Output of a DFT surrogate for materials that may not exist:

NiBi3P3Se3O24 (space group P-6m2, No. 187) by ML-r²SCAN+U and HSE06 → largest clamped film e31f 0.53 C/m²
ordered WSe0.8S1.2 (space group R3m, No. 160) by ML-r2SCAN → largest clamped film e31f 0.045 C/m²
Zn(ClO3)2 (space group P2_1, No. 4) by ML-r2SCAN → largest clamped film e31f 0.215 C/m²
B25C6N25 (space group Imm2) by ML-r2SCAN → largest clamped film e31f 0.37 C/m²
BaK2SnSe2S2 (space group C2) by ML-r²SCAN+rVV10 and r²SCAN → largest clamped film e31f 0.44 C/m²
FeAsP (space group Pmn21) by ML-r2SCAN → largest clamped film e31f 0.174 C/m²
NiCr2HfO6 (space group R3, No. 146) by ML-r²SCAN+U and HSE06 → largest clamped film e31f 0.61 C/m²
GePdSe2S2 (space group P2_12_12_1, No. 19) by ML-r²SCAN+rVV10 and r²SCAN → largest clamped film e31f 0.079 C/m²
MnFe3Se4 (space group Cm) by ML-r²SCAN+U and HSE06 → largest clamped film e31f 0.161 C/m²
TmLiTe2 (space group P-42_1m, No. 113) by ML-r²SCAN+rVV10 and r²SCAN → largest clamped film e31f 0.341 C/m²
YAlTeO6 (space group P312) by ML-r²SCAN+U → largest clamped film e31f 0.323 C/m²
Ag3Gd(CO3)3 (space group Ama2) by ML-r²SCAN and HSE06 → largest clamped film e31f 0.285 C/m²
Si3P4 (space group P-43m, No. 215) by ML-r2SCAN → largest clamped film e31f 0.238 C/m²
ZrSi4SnO12 (space group P2_1, No. 4) by ML-r²SCAN+U and HSE06 → largest clamped film e31f 0.233 C/m²
RaSi6N8 (space group Imm2) by ML-r2SCAN → largest clamped film e31f 0.53 C/m²
ordered CaCdTe0.5Se1.5 (space group C2, No. 5) by ML-r²SCAN+rVV10 and r²SCAN → largest clamped film e31f 0.45 C/m²
Li7TaO6 (space group R3) by ML-r2SCAN → largest clamped film e31f 0.80 C/m²
ZnInGaTe4 (space group I-4, No. 82) by ML-r²SCAN+rVV10 and r²SCAN → largest clamped film e31f 0.106 C/m²
BaAg2HfSe2S2 (space group C2, No. 5) by ML-r²SCAN+rVV10 and r²SCAN → largest clamped film e31f 0.45 C/m²
Ga7O10 (space group R32, No. 155) by ML-r²SCAN+rVV10 and r²SCAN → largest clamped film e31f 0.212 C/m²
Al5CdIn3Te9S4 (space group P1) by ML-r2SCAN → largest clamped film e31f 0.206 C/m²
Mg2W3O8 (space group P6_3mc, No. 186) by ML-r²SCAN+U → largest clamped film e31f 0.43 C/m²
MgAs2S4 (space group P1, No. 1) by ML-r²SCAN+rVV10 and r²SCAN → largest clamped film e31f 0.49 C/m²
Pb3Cr2HfO9 (space group C2, No. 5) by ML-r²SCAN+U and HSE06 → largest clamped film e31f 1.94 C/m²